Provenance: each value below was estimated by a machine-learned model emulating the named method, and none was calculated or measured. Some random noise has been added.

Going by ML-estimated r2SCAN+rVV10, the work of separation for Ga(010) on TaB(111) with fluorine at 11.7 atoms per nm² trapped beneath the film (remark: this method has passed no lab check, and failed one on pairs that react) should be about 1.18 J m⁻².
The binding energy (positive if they attract) (between neutral defects) obtained with ML-estimated HSE06 for an interstitial Hf atom complexed with a substitutional vanadium dopant in diamond-cubic Ge (Fd-3m) is 1.78 eV.
If you need the pair binding energy (neutral defects, positive if bound) for cobalt at a substitutional site adjacent to lithium at an interstitial site in α-germanium, ML-estimated HSE06 gives 1.4 eV.
Here the work of separation (relaxed, with the impurity staying on whichever surface gives the lower energy) for a layer of TiAl(101) on a substrate of BeAl$_{2}$O$_{4}$(101) with 7.9 atoms of fluorine per square nanometre sandwiched between them (remark: this method failed a lab check: a work of adhesion's change between two substrates) is given by ML-estimated r2SCAN+rVV10 as about 1.3 J m⁻².
Method: ML-estimated r2SCAN; property: relaxed separation work; structure: the CuZn(110)/Pd$_{2}$Si(10$\bar{1}$1) stack with 3.5e14 atoms/cm² of carbon between the layers (remark: not checked against measurements); value: 2.1 J m⁻².
For the complex formed when cobalt at an interstitial site joins a vacancy with three Si on neighbouring lattice sites in diamond-cubic Ge (Fd-3m), ML-estimated HSE06 gives the interstitial binding energy (relative to the existing neutral cluster and a distant neutral interstitial, positive if bound) as 4.20 eV.
Next is the defect in diamond cubic Si (Fd-3m) made by adding interstitial manganese to a monovacancy with four Te substituted in its first shell (remark: all defects neutral), where ML-estimated HSE06 puts the interstitial-to-cluster binding energy at 0.64 eV.
